Q: What does ML-r²SCAN give for the (10-12) surface plane of hexagonal BaSiC3 (P6_3/mmc)?
A: The work function is 2.69 eV.

Q: What does ML-r²SCAN+rVV10 give for amorphous Al39Te27Au20Ti14 oxide (remark: a learned potential made the glass)?
A: The formation energy is -2.19 eV/atom.